Task: estimate the ML-DFT-r2SCAN result for a crystalline MgIr gate on a-ZrO2, with 7 interfacial O atoms per nm² (remark: a learned potential made the glass; this method failed a lab check).
Answer: effective metal work function 4.29 eV

Q: What does ML-DFT-r2SCAN give for a largely disordered MgRu gate on a-HfO2 (remark: a learned potential made the glass; this method failed a lab check)?
A: The effective metal work function is 3.74 eV.